Estimates, from a fitted model

For each compound: ML-estimated atomic volume [Å³]; ML-estimated formation enthalpy [eV/atom]; ML-estimated characteristic Debye temperature [K]; ML-estimated bulk modulus B [gigapascals]
CaTa2.03Nb1.97S11 = 22 -1.18 270 50
V0.16Sc0.84N0.83O0.15 = 11.4 -2.17 680 189
SbPOBr8 = 32 -0.64 120 8.8
CsPH3NO3 = 13.8 -1.55 240 19.5
K6AlAs3 (P21/m) = 33 -0.61 200 20.3
KMg2P3Cu2O12 (C2/c) = 11.9 -2.41 490 69
Se3As = 27 -0.08 160 12.6
NaCaCFO3 = 13.1 -2.63 440 59
Mn0.21Co0.79Sb2O4 = 15.4 -1.49 250 51
SrP2BaO7 = 14.7 -3.13 380 61
Nd2Nb2O9 = 13.4 -3.35 410 142
In0.32Te2CuAl0.68 = 28 -0.42 220 49.3
Eu21Cr8Sn7C12 = 22 -0.44 250 60
Ca2Ga5H2BrO10 (P1) = 12.6 -2.27 390 86
Mn3B6As2H26S6N8 = 11.9 -0.45 290 21.4
MnGa2P2S2 = 19.9 -0.69 300 48.5